Approximate values from a learned model for materials that may not exist:

Task: estimate the ML-r²SCAN with HSE06 band edges result for interstitial Ru in O2Ru (space group Fm-3m) (remark: further charges may be stable).
Answer: (0/1+) charge transition level above the VBM 1.47 eV

Q: What does ML-r²SCAN+rVV10 with HSE06 band edges give for O on P's site in InP (space group F-43m) (remark: further charges may be stable)?
A: The (0/1+) charge transition level above the VBM is 1.06 eV.

Q: What does ML-HSE06 give for F replacing S (F(S)) in strontium trisulfide (space group P-421m, No. 113) (remark: further charges may be stable)?
A: The (0/1+) charge transition level above the VBM is 0.47 eV.

Task: estimate the ML-r²SCAN with HSE06 band edges result for an O self-interstitial (O(i)) in samarium oxychloride (space group P-3, No. 147) (remark: further charges may be stable; 4f levels left out).
Answer: (0/1+) charge transition level above the VBM 0.98 eV

Q: What does ML-HSE06 give for Sb on Se's site in RbAgSe4 (space group P212121) (remark: further charges may be stable)?
A: The (0/1+) charge transition level above the VBM is 0.55 eV.

Q: What does ML-HSE06 give for S replacing Cl (S(Cl)) in Cs2NaErCl6 (space group Fm-3m, No. 225) (remark: further charges may be stable; 4f levels left out)?
A: The (0/1+) charge transition level above the VBM is 1.97 eV.

Q: What does ML-HSE06 give for interstitial Te in As2TeSe2 (space group R3m) (remark: further charges may be stable)?
A: The (0/1+) charge transition level above the VBM is 0.61 eV.

Q: What does ML-HSE06 give for an Al self-interstitial (Al(i)) in BAl3As4 (space group P-43m, No. 215) (remark: further charges may be stable)?
A: The (0/1+) charge transition level above the VBM is 1.52 eV.

Task: estimate the ML-HSE06 result for a H interstitial defect (H(i)) in Ag2CdSnSe3S (space group Cm, No. 8) (remark: further charges may be stable).
Answer: (0/1+) charge transition level above the VBM 0.83 eV

Q: What does ML-HSE06 give for a vacancy on the O sublattice (V(O)) in AlGeO3 (space group P-31m, No. 162) (remark: further charges may be stable)?
A: The (0/1+) charge transition level above the VBM is 1.69 eV.

Q: What does ML-r²SCAN+rVV10 with HSE06 band edges give for Co replacing In (Co(In)) in Ag2In2Se3S (space group C2, No. 5) (remark: further charges may be stable)?
A: The (0/1+) charge transition level above the VBM is 0.08 eV.

Task: estimate the ML-HSE06 result for Sb replacing Sn (Sb(Sn)) in strontium stannate (space group I4/mcm, No. 140) (remark: further charges may be stable).
Answer: (0/1+) charge transition level above the VBM 3.50 eV

Q: What does ML-HSE06 give for a P self-interstitial (P(i)) in La2AsP (space group P-4m2, No. 115) (remark: further charges may be stable)?
A: The (0/1+) charge transition level above the VBM is 0.25 eV.

Task: estimate the ML-DD-RSH-CAM result for Sb on Si's site in Na8TiZnSiSb6 (space group I-42d) (remark: further charges may be stable).
Answer: (0/1+) charge transition level above the VBM 0.67 eV

Q: What does ML-HSE06 give for P replacing S (P(S)) in Cu2SiSeS2 (space group Imm2, No. 44) (remark: further charges may be stable)?
A: The (0/1+) charge transition level above the VBM is 0.01 eV.

Q: What does ML-HSE06 give for a Sr self-interstitial (Sr(i)) in orthorhombic antiperovskite Sr3SiO (remark: further charges may be stable)?
A: The (0/1+) charge transition level above the VBM is 0.66 eV.